Within ML-DFT-r2SCAN, a (100)-oriented Sr14Mn7Al3In14Ag5 surface [C2/m, No. 12] is found to have a surface energy of 0.75 J/m2.
a (100)-oriented PbIn2Br4 surface [C2/m, No. 12] was studied in ML-r2SCAN+rVV10, where its surface energy equals 0.18 J/m2.